Task: estimate the ML-r2SCAN+rVV10 result for Y7Sb2As2Se3 (I4/mmm).
Answer: hyperbolic spectral bandwidth Δ(ħω) 0.00 eV

Q: What does ML-r2SCAN give for ErTmAu2 (Amm2)?
A: The stiffness coefficient c33 is 143 GPa.

Task: estimate the ML-r2SCAN result for Zn2Ni3Si (Cmmm).
Answer: stiffness coefficient c13 169 GPa

Q: What does ML-r2SCAN give for Ta7Hf3Ba7Si12 (P4/nmm)?
A: The bulk modulus B is 48 GPa.

Q: What does ML-r2SCAN give for Ca4Dy2NiAl2O11 (Immm)?
A: The vibrational free energy at 1000 K is -225 meV per atom.

Q: What does ML-r2SCAN+rVV10 and r2SCAN give for CaBa5S6 (C2/c)?
A: The polaron effective mass mp* (holes) is 1.8 m₀.

Q: What does ML-r2SCAN+rVV10 give for monoclinic HfZrO4(001) [ferroelectric hafnia (100)] on tetragonal BaAu2O4(112)?
A: The interfacial dipole shift is 0.6 eV.

Task: estimate the ML-r2SCAN result for Pt2RhBa8 (C2/m).
Answer: N(EF) 0.65 per eV per atom

Task: estimate the ML-r2SCAN result for Ga3CoZn4 (Im-3m).
Answer: net magnetization 0.00 μB per atom

Task: estimate the ML-HSE06 with spin–orbit coupling result for the junction between AlPSb (12.5% Sb) and InAlP (31.25% In), strained to GaAs (110).
Answer: predicted band gap of AlP0.875Sb0.125 1.7 eV

Task: estimate the ML-r2SCAN+U result for CoCsB4O6H3 (P21/c).
Answer: density-of-states mass md* for holes 15 m₀

Task: estimate the ML-r2SCAN result for Au7Sn2InZnMg (Pmmn).
Answer: predicted electronic band gap Eg with SOC included 0.0 eV